# Approximate values from a learned model for materials that may not exist (not simulated directly)

compound	symmetry	system	functional	remark	result
Fm-3m ThGe (100)/P21/c Ba2TiO4 (010) contact	-	-	ML-r2SCAN+rVV10 with HSE06 band edges	this method failed a lab check	Schottky barrier to the conduction band 2.0 eV
ZnAuF3	Pca21	-	ML-r2SCAN+rVV10	without LO-TO splitting	highest optical phonon frequency at Γ 497 cm-1
Fm-3m LiCl (100) on Pnma YCuS2 (100)	-	-	ML-r2SCAN+rVV10 with HSE06 band edges	-	barrier height for holes going from LiCl to YCuS2 -2.6 eV
amorphous Ga-Sn-O (cation ratio Ga:Sn = 83:17)	-	-	ML-r2SCAN+rVV10	a learned potential made the glass	energy of formation -1.9 eV atom⁻¹
monoclinic TiMo2Al5Si	C2	-	ML-r²SCAN	-	formation enthalpy -0.3 eV atom⁻¹
stack with a mixed oxide of lutetium (75%) and phosphorus (25%) between amorphous SiO2 and amorphous HfO2	-	-	ML-r²SCAN	a learned potential made the glass; this method failed a lab check; the HfO2 is largely crystalline	threshold voltage shift -0.25 V
hexagonal Pr2Pd3Sb5	P-6m2	-	ML-r2SCAN+rVV10	-	bulk modulus B 92 GPa
SrBaSbBiO6	Pc	-	ML-r2SCANh	-	static relative permittivity 27
orthorhombic Cs2NpCr2Se6	Fdd2	-	ML-r2SCAN+rVV10	-	predicted VBM–CBM gap 0.7 eV
tetragonal LuCo2Si2	I4/mmm	neutral Lu monovacancy (VLu), in the lutetium-rich limit	ML-r²SCAN	-	defect formation energy 4.6 eV
tetragonal NaNbN2	P4/n	(001) surface	ML-r2SCAN+rVV10	-	ionization potential 4.3 eV
Zr11PtC3N5	P-3m1	-	ML-PBEsol	-	bulk modulus B 210 GPa
AlSb/InAsSb (25% Sb) heterojunction (substrate: GaSb(001))	-	-	ML-HSE06+SOC	this method failed a lab check	barrier height for electrons going from AlSb to InAs0.75Sb0.25 -1.3 eV
I4/mmm In(101) on F-43m CdTe(110)	-	-	ML-r2SCAN+rVV10 with HSE06 band edges	this method failed a lab check	Schottky barrier to the conduction band 0.4 eV
amorphous Te-Ga-Si-Se-Sb (18 at.% Ga, 17 at.% Si, 11 at.% Se and 10 at.% Sb, balance Te)	-	-	ML-r2SCAN+D3	a learned potential made the glass	ΔE_f -0.2 eV atom⁻¹
Mg26In14Ga29Pd6	C2/c	(10-2) surface	ML-r²SCAN	-	E_vac − E_F 4.0 eV
tetragonal CaNiO2	P4/mmm	-	ML-PBEsol+U	-	static relative permittivity 17
monoclinic Rb2KBN2	C2/c	-	ML-r2SCAN+rVV10	-	formation enthalpy -0.6 eV atom⁻¹
monoclinic OsAsS	P21	-	ML-r2SCAN+rVV10	-	bulk modulus B 186 GPa
orthorhombic BeGa2O4	Pnma	(121) surface	ML-r²SCAN	-	ionization potential 7.1 eV
β-(Al0.25Ga0.75)2O3/β-(Al0.125Lu0.875)2O3 heterojunction (substrate: β-Al0.5In0.5GaO3(010))	-	-	an ML model of a dielectric-dependent hybrid+SOC	this method failed a lab check	barrier height for holes going from β-Al0.5Ga1.5O3 to β-Al0.25Lu1.75O3 -0.5 eV
Fm-3m Ir (111)/P42/mnm ZnF2 (100) contact	-	-	ML-r2SCAN+rVV10 with HSE06 band edges	this method failed a lab check	Schottky barrier to the conduction band 2.4 eV
orthorhombic Ce7PuFe8Sb16	Cmc21	-	ML-r²SCAN	-	intraband plasma frequency 1.3 eV
amorphous Al38Ba32Hf30 oxide	-	-	ML-r2SCAN with HSE06's shift	a learned potential made the glass; this method failed a lab check	predicted E_Tauc 5.5 eV